Neural-network predictions for materials that may not exist:

When Zn$_{3}$Ni(OH)$_{6}$Cl$_{2}$ (P$\bar{3}$m1) is calculated with ML-r2SCAN+rVV10 (remark: without LO-TO splitting), the highest phonon wavenumber at q = 0 (without LO–TO splitting) is 3775 cm^-1.

When Ra$_{3}$W$_{2}$O$_{9}$ (Cm) is calculated with ML-r2SCAN+U (remark: without LO-TO splitting), the highest phonon wavenumber at q = 0 (without LO–TO splitting) is 880 cm^-1.

We ran ML-r2SCAN+rVV10 on Ag$_{2}$MnSe$_{4}$ (I$\bar{4}$2m) (remark: without LO-TO splitting) and found that its highest phonon wavenumber at q = 0 (without LO–TO splitting) is 270 cm^-1.

When Ba2BeAs2 (Cmc21) is calculated with ML-r2SCAN+rVV10 (remark: without LO-TO splitting), the highest phonon wavenumber at q = 0 (without LO–TO splitting) is 487 cm^-1.

We ran ML-DFT-r2SCAN on Sr2AlSbO6 (P21/c) (remark: without LO-TO splitting) and found that its highest phonon wavenumber at q = 0 (without LO–TO splitting) is 810 cm^-1.

When CeScMo$_{8}$N$_{12}$ (P2$_{1}$/c) is calculated with ML-DFT-r2SCAN (remark: without LO-TO splitting), the highest phonon wavenumber at q = 0 (without LO–TO splitting) is 737 cm^-1.

When Na6LuTl3As2S12 (P-1) is calculated with ML-r2SCAN+rVV10 (remark: without LO-TO splitting), the highest phonon wavenumber at q = 0 (without LO–TO splitting) is 389 cm^-1.

When NaTi$_{2}$Mn$_{2}$AgO$_{9}$ (I4$_{1}$/amd) is calculated with ML-r2SCAN+U (remark: without LO-TO splitting), the highest phonon wavenumber at q = 0 (without LO–TO splitting) is 823 cm^-1.

We ran ML-DFT-r2SCAN on CuSc$_{3}$O$_{5}$ (Pmn2$_{1}$) (remark: without LO-TO splitting) and found that its highest phonon wavenumber at q = 0 (without LO–TO splitting) is 697 cm^-1.

We ran ML-r2SCAN+U on RbNaMo$_{2}$O$_{4}$ (P2$_{1}$) (remark: without LO-TO splitting) and found that its highest phonon wavenumber at q = 0 (without LO–TO splitting) is 651 cm^-1.

We ran ML-HSEsol on BiInTe (P2$_{1}$/m) (remark: without LO-TO splitting) and found that its highest phonon wavenumber at q = 0 (without LO–TO splitting) is 171 cm^-1.

We ran ML-DFT-r2SCAN on Li$_{4}$Al$_{2}$Zr$_{5}$Nb$_{4}$O$_{25}$ (Cmc2$_{1}$) (remark: without LO-TO splitting) and found that its highest phonon wavenumber at q = 0 (without LO–TO splitting) is 943 cm^-1.